Machine-learning estimates, not calculations

1. wurtzite ZnO (P6₃mc, #186), interstitial Br diffusion, +3 charge state: estimated r2SCAN meta-GGA migration barrier 0.99 eV
2. orthorhombic YF₃ (Pnma, #62), interstitial Ga diffusion, +1 charge state: ML-r2SCAN meta-GGA migration barrier 0.92 eV
3. YOF (R-3m), Nb migration by the vacancy mechanism, rhombohedral, on Y's site, paired with a vacancy of Y, charge -2: ML-estimated HSE06 hybrid DFT migration barrier 3.27 eV
4. polar orthorhombic HfO₂ (Pca2₁, #29), migration of the Lu_Hf–V_Hf pair, -5 charge state: estimated r2SCAN meta-GGA migration barrier 2.86 eV
5. rutile GeO₂ (P4₂/mnm, #136), interstitial Fe diffusion, +3 charge state: surrogate r2SCAN meta-GGA migration barrier 0.75 eV
6. orthorhombic Si₂N₂O (Cmc2₁, #36), interstitial Ta diffusion, neutral: estimated HSE06 hybrid DFT migration barrier 0.93 eV
7. InGaZnO4 (P2/m), Ti migration by the interstitial mechanism, ordered crystalline, charge +2: ML-estimated r2SCAN meta-GGA migration barrier 1.11 eV
8. bixbyite Sc₂O₃ (Ia3̄, #206), migration of the S_O–V_O pair, -2 charge state: estimated r2SCAN meta-GGA migration barrier 3.35 eV
9. zincblende AlAs (F4̄3m, #216), interstitial Pd diffusion, +1 charge state: ML-predicted r2SCAN meta-GGA migration barrier 0.38 eV
10. zincblende GaAs (F4̄3m, #216), migration of the Si_As–V_As pair, neutral: ML-predicted r2SCAN meta-GGA migration barrier 2.56 eV
11. rocksalt TiN (Fm3̄m, #225), migration of the Bi_N–V_N pair: ML-estimated r2SCAN meta-GGA migration barrier 3.85 eV
12. fcc Pt (Fm3̄m, #225), migration of the Ga_Pt–V_Pt pair: ML-predicted r2SCAN meta-GGA migration barrier 1.2 eV
13. θ-Al₂O₃ (C2/m, #12), interstitial W diffusion, +3 charge state: ML-predicted r2SCAN meta-GGA migration barrier 1.58 eV
14. tetragonal ZrO₂ (P4₂/nmc, #137), migration of the C_O–V_O pair, neutral: estimated r2SCAN meta-GGA migration barrier 1.44 eV
15. rutile TiO₂ (P4₂/mnm, #136), interstitial F diffusion, -1 charge state: surrogate r2SCAN meta-GGA migration barrier 0.61 eV
16. BAs (F-43m), Br migration by the interstitial mechanism, zinc-blende, charge -1: ML-estimated r2SCAN meta-GGA migration barrier 1.3 eV